Machine-learning estimates, not calculations

4H-SiC, interstitial vanadium diffusion, q = +2 / ML-estimated DFT-HSE06 / migration barrier: 3.15 eV
beta-Ga2O3, phosphorus substituting for oxygen next to a zirconium atom occupying a gallium site / surrogate HSE06 (remark: shallow levels aren't counted) / +6/+4 ionization level above the VBM: 1.18 eV
bulk hexagonal BN, one F atom in place of a host N atom with a single Fe interstitial as its nearest neighbour / surrogate HSE06 / binding energy of the complex formed via F_N(+2) + Fe_i(+1) → F_N–Fe_i(+3): -1.91 eV
alpha-quartz GeO2, interstitial H paired with an extra, interstitial Mn atom / ML-estimated HSE06 / charge-conserving binding energy for H_i(+1) + Mn_i(+1) → H_i–Mn_i(+2): -0.38 eV
GaSb (space group F-43m), interstitially diffusing Hf with charge +1, zinc-blende / ML-predicted HSE06 / kinetic barrier to long-range diffusion: 1.8 eV
zinc-blende SiGe (space group F-43m), nearest-neighbour pair of the O_i defect and interstitial Mn, an ordered alloy / ML-HSE06 (remark: shallow levels aren't counted) / charge transition level (+1/0) below the conduction band minimum: 0.17 eV
bixbyite Y2O3, C on O's site next to a vacancy of Y / ML-predicted HSE06 / binding energy, neutral complex from neutral partners: 8.06 eV
hexagonal La2O3, Fe interstitial beside As on the O site / surrogate HSE06 (remark: shallow levels aren't counted) / transition level below conduction band (+7/+5): 3.96 eV
α-Al2O3, Ta on Al's site next to interstitial O / estimated HSE06 / charge-conserving binding energy for Ta_Al(+2) + O_i(+1) → Ta_Al–O_i(+3): -0.74 eV
molybdenite (MoS2) (space group P63/mmc), Be at a site normally held by Mo and Re on the Mo sublattice on neighbouring sites / ML-predicted HSE06 (remark: shallow levels aren't counted) / 0/-1 level relative to the VBM: 0.18 eV
MgO (space group Fm-3m), migration of interstitial Cl, rock-salt, charge +1 / ML-predicted r2SCAN / energy barrier for diffusion (excluding formation): 1.39 eV
monoclinic ZrO2 (space group P21/c), one P atom in place of a host Zr atom and substitutional Hf on the Zr site on neighbouring sites / surrogate HSE06 (remark: shallow levels aren't counted) / (+2/+1) level measured from the valence band maximum: 0.39 eV
anatase TiO2 (space group I41/amd), P_O substitutional defect next to W substituting for Ti / surrogate HSE06 (remark: shallow levels aren't counted) / 0/-1 level relative to the VBM: 3.61 eV
β-Si3N4 (space group P63/m), As on the N site next to a C_Si substitution / surrogate HSE06 / binding energy (positive if they attract) (As_N(0) + C_Si(-2) → As_N–C_Si(-2)): 2.6 eV
tungstenite (WS2) (space group P63/mmc), complex of scandium on the tungsten site and a fluorine interstitial / surrogate HSE06 / neutral-state association energy: 0 eV
α-quartz SiO2 (space group P3221), Sb_Si substitution paired with interstitial Na / estimated HSE06 / binding energy of the +1 complex: 0.37 eV
diamond cubic Si (space group Fd-3m), Ag_Si-Sn_Si complex / ML-HSE06 (remark: shallow levels aren't counted) / transition level above valence band (+1/0): 0.2 eV
monoclinic HfO2 (space group P21/c), Be replacing a Hf atom next to a S atom occupying an O site / ML-estimated HSE06 / fixed-charge binding energy for Be_Hf(-2) + S_O(+2) → Be_Hf–S_O(0): 3.2 eV
litharge-type SnO, mobile interstitial Ta carrying total charge +5 / ML-predicted r2SCAN / energy barrier for diffusion (excluding formation): 1.45 eV
zinc-blende InP (space group F-43m), P on the In site paired with a Ni interstitial / ML-estimated HSE06 / charge-conserving binding energy for P_In(+1) + Ni_i(0) → P_In–Ni_i(+1): 0.52 eV
alpha-Ge, Sn on Ge's site next to Zn on Ge's site / ML-HSE06 / E_B (neutral): 0.1 eV
wurtzite AlN (space group P63mc), nearest-neighbour configuration of Mg at a site normally held by Al and substitutional Te on the N site / ML-estimated HSE06 / binding energy for E_F pinned at the conduction band's bottom: 0.55 eV
InGaZnO4 (space group P2/m), nearest-neighbour configuration of a single Be atom replacing In and an empty Zn lattice site, an ordered alloy / surrogate HSE06 / neutral-state association energy: 1.23 eV
cubic Sc2O3 (space group Ia-3), nearest-neighbor pair of a manganese atom at an interstitial site and an O_Sc substitution / ML-predicted HSE06 / binding energy (positive if they attract) (O_Sc(0) + Mn_i(+1) → O_Sc–Mn_i(+1)): 2.73 eV
wurtzite GaN (space group P63mc), nearest-neighbor pair of a tin atom occupying a gallium site and an I_N substitution / ML-HSE06 (remark: shallow levels aren't counted) / +3/+1 ionization level above the VBM: 2.23 eV
rhombohedral LaAlO3, nearest-neighbor pair of an O_i interstitial and tantalum in place of one aluminum atom / ML-estimated HSE06 / binding energy evaluated at the conduction band's bottom: 0.78 eV
bixbyite In2O3 (space group Ia-3), substitutional aluminum on the indium sublattice paired with an iron atom occupying an indium site / ML-estimated HSE06 / binding energy associated with Al_In(0) + Fe_In(+1) → Al_In–Fe_In(+1): 0.12 eV
Hf0.5Zr0.5O2 in hafnia's polar orthorhombic form, with Hf and Zr in alternate (001) planes, Ta substituting for Hf next to a F interstitial / ML-predicted HSE06 / binding energy of the complex formed via Ta_Hf(-3) + F_i(-1) → Ta_Hf–F_i(-4): 0.01 eV
rutile SnO2 (space group P42/mnm), 1NN complex of one B atom in place of a host Sn atom with the K-on-Sn substitution / ML-HSE06 / complex binding energy for total charge -4: -0.17 eV
LiTaO3 (space group R3c), Co interstitial, q = +1, rhombohedral / ML-r2SCAN / migration barrier: 1.18 eV
zinc-blende ZnTe, complex of magnesium on the zinc site and a tungsten atom occupying a zinc site / surrogate HSE06 (remark: shallow levels aren't counted) / 0/-1 ionization level above the VBM: 1.99 eV
tetragonal SrTiO3, Zn at a site normally held by Sr and the Ca_Ti substitutional defect side by side / estimated HSE06 (remark: shallow levels aren't counted) / E(0/-2) − E_VBM: 0.99 eV